Estimated by a model fitted to DFT

Task: estimate the ML-predicted r2SCAN+rVV10 result for Fm-3m GeTe(110) on P31c Ge3N4(10-10).
Answer: ideal work of separation (W_sep) 1.8 J/m2

Task: estimate the ML-predicted r2SCAN+rVV10 result for P42/mnm MgF2(110) on Imma BaPbO3(121).
Answer: ideal work of separation (W_sep) 0.8 J/m2